Surrogate-model predictions for possibly hypothetical materials (not first-principles results)

| Compound | Theory | Remark | ΔE_f [eV/atom] |
|---|---|---|---|
| amorphous As51Mg49 oxynitride with 23% N | ML-r2SCAN meta-GGA | a learned potential made the glass | -2.00 |
| glassy MgO–Al₂O₃–Ta₂O₅ (73.4 mol% MgO, 22.2 mol% Al₂O₃, 4.4 mol% Ta₂O₅) | ML-r2SCAN meta-GGA | a learned potential made the glass | -2.95 |
| amorphous Mg58Si42 oxide | ML-r2SCAN meta-GGA | a learned potential made the glass | -2.93 |
| glassy Ga₂O₃–SiO₂ (72.4 mol% Ga₂O₃, 27.6 mol% SiO₂) | ML-r2SCAN meta-GGA | a learned potential made the glass | -2.39 |
| glassy Ta₂O₅–MgO (83.5 mol% Ta₂O₅, 16.5 mol% MgO) | ML-r2SCAN meta-GGA | a learned potential made the glass | -2.82 |
| amorphous Al52Ta26Si22 oxide | ML-r2SCAN meta-GGA | a learned potential made the glass | -3.02 |
| glassy Ta₀.₅₆Si₀.₄₄O₁.₇₂N₀.₃₈ | ML-r2SCAN meta-GGA | a learned potential made the glass | -2.52 |
| glassy SiO₂–SrO–Ta₂O₅ (71.9 mol% SiO₂, 24 mol% SrO, 4.2 mol% Ta₂O₅) | ML-r2SCAN meta-GGA | a learned potential made the glass | -3.02 |
| amorphous Ge15Al17As9Se59 | ML-r²SCAN+D3 | a learned potential made the glass | -0.45 |
| amorphous As51Al49 oxynitride with 16% N | ML-r2SCAN meta-GGA | a learned potential made the glass | -2.23 |
| glassy La₂O₃–SiO₂–Al₂O₃ (53.7 mol% La₂O₃, 34.7 mol% SiO₂, 11.6 mol% Al₂O₃) | ML-r2SCAN meta-GGA | a learned potential made the glass | -3.47 |
| glassy Ge₁₉Sb₂₃S₅₈ (at.%) | ML-r²SCAN+D3 | a learned potential made the glass | -0.21 |
| glassy Al₀.₄Mg₀.₂₇Si₀.₂₂Sr₀.₁₁O₀.₇₁N₀.₄₇ | ML-r2SCAN meta-GGA | a learned potential made the glass | -2.25 |
| glassy Ge₃₂Sb₁₄Se₆S₄₈ (at.%) | ML-r²SCAN+D3 | a learned potential made the glass | -0.18 |
| glassy SiO₂–SrO–TiO₂ (52 mol% SiO₂, 41 mol% SrO, 7 mol% TiO₂) | ML-r2SCAN meta-GGA | a learned potential made the glass | -3.14 |
| glassy Ga₇As₁₅S₇₈ (at.%) | ML-r²SCAN+D3 | a learned potential made the glass | -0.07 |
| glassy Sn₁₈Te₇₃Se₉ (at.%) | ML-r²SCAN+D3 | a learned potential made the glass | 0.00 |
| amorphous La49Al40Si11 oxide | ML-r2SCAN meta-GGA | a learned potential made the glass | -3.41 |
| amorphous Sb86Y14 oxynitride with 37% N | ML-r2SCAN meta-GGA | a learned potential made the glass | -1.32 |
| glassy SiO₂–Al₂O₃–La₂O₃ (80.2 mol% SiO₂, 16.2 mol% Al₂O₃, 3.6 mol% La₂O₃) | ML-r2SCAN meta-GGA | a learned potential made the glass | -3.01 |
| glassy Si₉As₁₇Sb₅Te₄₅Se₂₄ (at.%) | ML-r²SCAN+D3 | a learned potential made the glass | -0.02 |
| amorphous Ge16Mg14Te56Se14 | ML-r²SCAN+D3 | a learned potential made the glass | -0.20 |
| glassy Si₀.₈₁Ti₀.₁₂Ta₀.₀₇O₁.₂₂N₀.₅₅ | ML-r2SCAN meta-GGA | a learned potential made the glass | -2.26 |
| glassy Ge₁₃As₁₉Sb₁₄Te₄₉Se₅ (at.%) | ML-r²SCAN+D3 | a learned potential made the glass | 0.05 |